These calculated values have been blurred a little, so none is exact

approximate hybrid DFT (HSE06) gives W on Hf's site next to a vacancy of O in monoclinic HfO2 in P21/c a binding energy of the complex (energy cost of separating the pair) for (W_Hf-V_O)[2+] from W_Hf[0] + V_O[2+] of 0.32 eV.